Predictions of a model fitted to DFT for possibly hypothetical materials (not calculations):

Task: estimate the ML-r2SCAN+U result for BaCr(BO3)F2 in P63/m.
Answer: electron effective mass along the c axis 6 mₑ

Q: What does ML-r2SCAN meta-GGA give for hexagonal LuF3 in P6/mmm?
A: The electron effective mass along the c axis is 0.6 mₑ.

Task: estimate the ML-r2SCAN meta-GGA result for tetragonal ZnMnGa4S8 in P-4.
Answer: electron effective mass along the c axis 0.5 mₑ

Q: What does ML-r2SCAN+rVV10 give for monoclinic K3Na2Br5 in C2/m?
A: The electron effective mass along the c axis is 0.4 mₑ.

Q: What does ML-r2SCAN meta-GGA give for trigonal ZrSiRu2O8 in P-3m1?
A: The electron effective mass along the c axis is 7 mₑ.

Q: What does ML-r2SCAN meta-GGA give for Y4Ga6N5Cl15 in P4/mmm?
A: The electron effective mass along the c axis is 0.6 mₑ.

Task: estimate the ML-r2SCAN meta-GGA result for orthorhombic Ca2AgInS4 in Fmm2.
Answer: electron effective mass along the c axis 0.3 mₑ

Q: What does ML-r2SCAN meta-GGA give for triclinic Li2MgGeSe4 in P1?
A: The electron effective mass along the c axis is 0.8 mₑ.

Task: estimate the ML-r2SCAN meta-GGA result for YInBi3BrO7 in P4/mmm.
Answer: electron effective mass along the c axis 0.4 mₑ

Task: estimate the ML-r2SCAN+rVV10 result for orthorhombic BaTl2Te2Se2 in Ima2.
Answer: electron effective mass along the c axis 0.4 mₑ

Q: What does ML-r2SCAN+rVV10 give for tetragonal Li3Re2NCl10 in I4/mmm?
A: The electron effective mass along the c axis is 4 mₑ.

Task: estimate the ML-r2SCAN meta-GGA result for tetragonal Mg2GaH5 in P4/nmm.
Answer: electron effective mass along the c axis 0.5 mₑ

Q: What does ML-r2SCAN meta-GGA give for hexagonal CaNb10SiO19 in P6_3?
A: The electron effective mass along the c axis is 6 mₑ.

Q: What does ML-r2SCAN+rVV10 give for rhombohedral K6CaBr8 in R-3?
A: The electron effective mass along the c axis is 0.4 mₑ.

Q: What does ML-r2SCAN+U give for orthorhombic BaV2O5 in Pmmn?
A: The electron effective mass along the c axis is 12 mₑ.

Task: estimate the ML-r2SCAN+U+rVV10 result for Hf3UVNi3Br24 in P21/c.
Answer: electron effective mass along the c axis 10 mₑ

Task: estimate the ML-r2SCAN+rVV10 result for trigonal Cs2AgY2Br9 in P321.
Answer: electron effective mass along the c axis 1.3 mₑ

Task: estimate the ML-r2SCAN meta-GGA result for tetragonal RhPSe4 in I4_1/acd.
Answer: electron effective mass along the c axis 0.6 mₑ

Q: What does ML-r2SCAN+rVV10 give for CsFr2SrBr5 in Immm?
A: The electron effective mass along the c axis is 0.4 mₑ.

Task: estimate the ML-r2SCAN meta-GGA result for AsRhS3 in Pnma.
Answer: electron effective mass along the c axis 1.2 mₑ

Task: estimate the ML-r2SCAN meta-GGA result for orthorhombic Ba3In2N4 in P2_12_12_1.
Answer: electron effective mass along the c axis 0.3 mₑ

Task: estimate the ML-r2SCAN+U result for trigonal TmGeUO6 in P-31c.
Answer: electron effective mass along the c axis 12 mₑ

Task: estimate the ML-r2SCAN+rVV10 result for orthorhombic Lu2In2SeS7 in I2_12_12_1.
Answer: electron effective mass along the c axis 0.9 mₑ

Task: estimate the ML-r2SCAN meta-GGA result for hexagonal Na3N in P6_3/mmc.
Answer: electron effective mass along the c axis 0.17 mₑ